glassy 80.2HfO2-19.8P2O5 (mol%); ML-r2SCAN (remark: a learned potential made the glass); total dielectric constant (electronic + ionic) 11.6
amorphous Si48B30P22 oxide; ML-r2SCAN (remark: a learned potential made the glass); total dielectric constant (electronic + ionic) 3.94
amorphous Sb28P13Se42Sr17; ML-r2SCAN (remark: a learned potential made the glass); total dielectric constant (electronic + ionic) 23.1
amorphous Ge42Bi24S34; ML-r2SCAN (remark: a learned potential made the glass); total dielectric constant (electronic + ionic) 26.4
glassy Ge48La11Se16Te25; ML-r2SCAN (remark: a learned potential made the glass); total dielectric constant (electronic + ionic) 27.1
glassy 70.1CaO-29.9Al2O3 (mol%); ML-r2SCAN (remark: a learned potential made the glass); total dielectric constant (electronic + ionic) 10.9
amorphous Si71Sr29 oxide; ML-r2SCAN (remark: a learned potential made the glass); total dielectric constant (electronic + ionic) 6.82
glassy Al0.45Si0.25Y0.25B0.05O0.388N0.825; ML-r2SCAN (remark: a learned potential made the glass); total dielectric constant (electronic + ionic) 12.4
glassy 71HfO2-29GeO2 (mol%); ML-r2SCAN (remark: a learned potential made the glass); total dielectric constant (electronic + ionic) 15.1
glassy As13Se70Ge17; ML-r2SCAN (remark: a learned potential made the glass); total dielectric constant (electronic + ionic) 8.6
amorphous Na41Al27Mg17Si15 oxide; ML-r2SCAN (remark: a learned potential made the glass); total dielectric constant (electronic + ionic) 7.31
glassy 53.8La2O3-36.9HfO2-9.2ZrO2 (mol%); ML-r2SCAN (remark: a learned potential made the glass); total dielectric constant (electronic + ionic) 24.7